Output of a DFT surrogate:

We ran ML-r²SCAN on CaGaC3 (space group P63/mmc, no. 194) and found that its room-temperature resistivity is 20.0 μΩ-cm. When Y3Pt4B4C3 (space group I4/mmm, no. 139) is calculated with ML-r²SCAN, the room-temperature resistivity is 42.8 μΩ-cm. When Ba8IrAg2 (space group C2/m, no. 12) is calculated with ML-GGA-PBEsol, the room-temperature resistivity is 97 μΩ-cm. We ran ML-PBEsol with spin–orbit coupling on Ta2Mn2NbVRh2 (space group Pmm2) and found that its room-temperature resistivity is 47 μΩ-cm. When C14 Laves phase ThTc2 is calculated with ML-PBEsol with spin–orbit coupling, the room-temperature resistivity is 70 μΩ-cm. When Zr5Sn3O (space group P63/mcm) is calculated with ML-r²SCAN, the room-temperature resistivity is 66 μΩ-cm. We ran ML-GGA-PBEsol on AlIr2 (space group Pnma, no. 62) and found that its room-temperature resistivity is 38.5 μΩ-cm. We ran ML-r²SCAN on LiGa7 (space group Fm-3m, no. 225) and found that its room-temperature resistivity is 11.0 μΩ-cm. We ran ML-r²SCAN on V5B12 (space group R-3m, no. 166) and found that its room-temperature resistivity is 13.5 μΩ-cm. We ran ML-r²SCAN on Ru3Ga2 (space group R-3m, no. 166) and found that its room-temperature resistivity is 33.6 μΩ-cm. We ran ML-PBEsol with spin–orbit coupling on BaAuMn3 (space group I4mm, no. 107) and found that its room-temperature resistivity is 79 μΩ-cm. When CaAgSn3 (space group Cm) is calculated with ML-r²SCAN, the room-temperature resistivity is 37.5 μΩ-cm.